Surrogate-model predictions for real and hypothetical materials (not calculations)

According to ML-r²SCAN+rVV10 with HSE06 band edges, Si on Se's site in Si2Se3 in P-31m (in the growth that favours it most) (remark: further charges may be stable) has a formation energy with Fermi level in mid gap of 2.2 eV. According to ML-r²SCAN+U, F1 H2 K1 Zn1 in No. 62 has a shear modulus of 14 GPa. According to ML-r²SCAN, the (201) surface plane of Ag8 Cu1 In2 in No. 12 has a surface energy of 0.9 J/m². At the ML-r²SCAN level, Ca1 F6 Pd2 in No. 15 shows an estimated band gap of 1.2 eV. At the ML-r²SCAN level, a dilute Mn solute in Ru in P63/mmc shows a heat of solution from its element of 0.1 eV. At the ML-r²SCAN level, KRbNpO4 in P2/c shows an electronic permittivity of 3.6. At the ML-r²SCAN+rVV10 level, Co2 Se2 Ta1 Te1 in No. 11 shows a plasma frequency of 1.1 eV. At the ML-r²SCAN level, ScInO3 in P-6 shows an electronic permittivity of 4.4. At the ML-r²SCAN with HSE06 band edges level, AlGaSb$_{2}$(001) covered by ScNiSi (remark: this method failed a lab check) shows an electron barrier of 0.4 eV. At the ML-r²SCAN level, amorphous Ta41In25Se34 (remark: a learned potential made the glass) shows a static dielectric constant of 22. According to ML-r²SCAN, Y5Ir2O in I4/mcm has a plasma frequency of 2.1 eV. According to ML-r²SCAN, K1 Na1 Si6 Y1 in No. 162 has a resistivity at 300 K of 36 μΩ cm.